Y3Nb2Co7(10-10) surface in No. 194 was studied in ML-DFT (r2SCAN), where its vacuum work function equals 3.25 eV. Within ML-DFT (r2SCAN), the (001) surface of NbNi2Mg in Pmmm is found to have a vacuum work function of 3.68 eV.